Cu2MgSnTe4 (I-42m, tetragonal), substitutional antimony impurity at the tellurium site (Sb_Te), at the chemical potential limit most favorable to the defect by ML-r²SCAN+rVV10 with HSE06 band edges (remark: further charges may be stable) → formation energy with the Fermi level at midgap 1.07 eV
amorphous In47Ti28Sn14Zn11 oxide by ML-r2SCAN (remark: a learned potential made the glass) → static k value 18.6